1. a-(HfO$_{2}$)$_{0.54}$(GeO$_{2}$)$_{0.46}$: ML-r²SCAN+rVV10 (remark: a learned potential made the glass) dens. 6.92 g cm⁻³
2. a-Ge$_{0.82}$Y$_{0.18}$O$_{1.663}$N$_{0.164}$: ML-HSE06 (remark: a learned potential made the glass) predicted bandgap energy with band tails included 4.11 eV
3. Tm$_{4}$P$_{3}$C$_{4}$ (No. 2): ML-r2SCAN (remark: 4f levels left out) predicted energy band gap 0.00 eV
4. junction between MgS$_{1-x}$Te$_{x}$ (x = 0.375) and GaAs$_{1-x}$P$_{x}$ (x = 0.125) on a (001) ZnSe$_{0.25}$Te$_{0.75}$ substrate: ML-HSE06 + spin-orbit coupling (remark: this method failed a lab check) CBO (GaAs$_{0.875}$P$_{0.125}$ relative to MgS$_{0.625}$Te$_{0.375}$) -0.99 eV
5. interface between RuAl(110) and B$_{2}$O$_{3}$(01$\bar{1}$1): ML-r²SCAN+rVV10 (remark: this method failed a lab check) W$_{sep}$ 0.45 J/m²
6. Fm-3m MgS(100) on I-43d Sc4C3(100): ML-r²SCAN+rVV10 with HSE06 band edges VBO (MgS relative to Sc$_{4}$C$_{3}$) -2.73 eV
7. (100)-oriented Y$_{8}$Bi$_{5}$Sn$_{3}$Te$_{24}$ surface (No. 2): ML-r²SCAN+rVV10 E$_{vac}$ − E$_{F}$ 5.28 eV
8. InAsO4 (P1): ML-r²SCAN+rVV10 E$_{f}$ -1.61 eV atom⁻¹
9. monolayer Bi2Se3 on NbC(100): ML-r²SCAN+rVV10 with HSE06 band edges (remark: this method failed a lab check) Schottky barrier to the conduction band -0.89 eV
10. In0.125Ga0.875As/In0.0625Ga0.9375As0.75P0.25 on GaAs(001): ML-HSE06 + spin-orbit coupling (remark: this method failed a lab check) VBO (In$_{0.125}$Ga$_{0.875}$As relative to In$_{0.0625}$Ga$_{0.9375}$As$_{0.75}$P$_{0.25}$) 0.14 eV
11. rhombohedral CrGeTe$_{3}$(0001) covered by orthorhombic Cu$_{3}$Sn(001): ML-r²SCAN+rVV10 (remark: this method failed a lab check) W$_{sep}$ 0.52 J/m²
12. Hf$_{2}$Si contact on ZnO(0001): ML-r2SCAN specific interfacial energy -4.41 J/m²